Surrogate-model predictions

crystal & method & remark & W_sep [J m-2] \\
\hline
Cs(110) on a Bi2Ir2O7(110) substrate & surrogate r²SCAN+rVV10 & - & 1.37 \\
P6/mmm NbAu2(11-20) on Pm-3m AuZn(111) & surrogate r²SCAN+rVV10 & - & 2.74 \\
B(10-11) on a RbLaSe2(0001) substrate & surrogate r²SCAN+rVV10 & - & 0.36 \\
Mo3B2(100) on a ScPt(110) substrate & surrogate r²SCAN+rVV10 & - & 3.55 \\
Li3TaO4(001) on an InP(110) substrate & surrogate r²SCAN+rVV10 & - & 0.61 \\
Fe(110) on a FeSe2(001) substrate & surrogate r²SCAN+rVV10 & this method failed a lab check: work of separation & 2.83 \\
TaO2(110) on a WC(10-11) substrate & surrogate r²SCAN+rVV10 & - & 2.42 \\
Pd4S(001) on a ThNi2(10-11) substrate & surrogate r²SCAN+rVV10 & - & 3.9 \\
InSe(0001) (P-6m2) on a PbClF(001) substrate & surrogate r²SCAN+rVV10 & - & 0.18 \\
P63/mmc Zn(0001) on P4/mbm RbAlF4(100) & surrogate r²SCAN+rVV10 & this method failed a lab check: work of separation & 0.31 \\
Cs(111) on a RbLaS2(0001) substrate & surrogate r²SCAN+rVV10 & this method failed a lab check: work of separation & 0.52 \\
MgSc2S4(100) on a SiS2(110) substrate & surrogate r²SCAN+rVV10 & - & 0.15 \\